Learned estimates of DFT results (not calculations)

ML-r2SCAN+rVV10 run on InBi3Te4 (R-3m, No. 166) finished: plasma frequency = 1.6 eV
ML-r2SCAN run on Rh2GaZnHf4 (P21/m, No. 11) finished: plasma frequency = 2.9 eV